Machine-learning estimates, not calculations

| Compound | Theory | Remark | W_sep [J m-2] |
|---|---|---|---|
| F-43m ScNiBi(110) on R-3m CuInO2(01-12) | estimated r2SCAN+rVV10 | - | 1.89 |
| bcc Na(100) on top of cubic MgAg(110) | estimated r2SCAN+rVV10 | - | 0.9 |
| hexagonal Zr3Al3C5(0001) on top of cubic TbHg(111) | estimated r2SCAN+rVV10 | - | 2.28 |
| orthorhombic SrRuO3(010) on top of hexagonal WC(10-10) | estimated r2SCAN+rVV10 | - | 2.86 |
| hexagonal WN(10-10) on top of cubic TiIr3(111) | estimated r2SCAN+rVV10 | - | 2.31 |
| tetragonal Hf3Te2(001) on top of rhombohedral MgTiO3(01-12) | estimated r2SCAN+rVV10 | this method failed a lab check: work of separation | 0.43 |
| Ni(111)/ReB2(10−10) | estimated r2SCAN+rVV10 | this method has passed no lab check, and failed one on pairs that react | 4.78 |
| Rh(001)/V-terminated VB2(0001) | estimated r2SCAN+rVV10 | this method has passed no lab check, and failed one on pairs that react | 6.68 |
| Pnma BiCuS2(001) on C2/c LaNbO4(110) | estimated r2SCAN+rVV10 | - | 0.7 |
| orthorhombic Ni2Ge(100) on top of CsCl-type NdCd(110) | estimated r2SCAN+rVV10 | - | 2.79 |
| orthorhombic AlGaN2(100) [wurtzite (11-20)] on top of orthorhombic LaGaO3(001) | estimated r2SCAN+rVV10 | - | 2.24 |
| Fm-3m Pt(111) on R-3 Ba2BiSbO6(10-11) | estimated r2SCAN+rVV10 | this method failed a lab check: work of separation | 0.96 |
| cubic TiCoSb(110) on top of tetragonal CuInSe2(101) | estimated r2SCAN+rVV10 | - | 1.44 |
| Pm-3m MgAu(100) on P42/mnm TiO2(100) | estimated r2SCAN+rVV10 | this method failed a lab check: work of separation | 1.78 |
| cubic SrPd2(110) on top of cubic Si(100) | estimated r2SCAN+rVV10 | this method failed a lab check: work of separation | 3.07 |
| cubic BP(100) on top of tetragonal AgInSe2(101) | estimated r2SCAN+rVV10 | - | 1.91 |
| P-421m BaSe3(100) on R-3m BaGeF6(11-20) | estimated r2SCAN+rVV10 | - | 0.27 |
| orthorhombic RuP2(010) on top of perovskite CaSnO3(001) | estimated r2SCAN+rVV10 | - | 1.53 |
| Fd-3m TiW(100) [bcc (100)] on Fm-3m ScAs(100) | estimated r2SCAN+rVV10 | - | 2.2 |
| tetragonal TiAl(001) on top of cubic Si(111) | estimated r2SCAN+rVV10 | this method failed a lab check: work of separation | 3.98 |
| P-3m1 PtTe2(0001) on Cmcm AgCuS(001) | estimated r2SCAN+rVV10 | this method failed a lab check: work of separation | 0.66 |
| trigonal TiTe2(0001) on top of hexagonal TaSi2(10-10) | estimated r2SCAN+rVV10 | - | 1.31 |
| fcc Al(110) on top of orthorhombic CaTiO3(100) | estimated r2SCAN+rVV10 | this method failed a lab check: work of separation | 1.55 |
| hexagonal ZnO(11-20) on top of tetragonal Ga2AsP(112) [zincblende (110)] | estimated r2SCAN+rVV10 | - | 1 |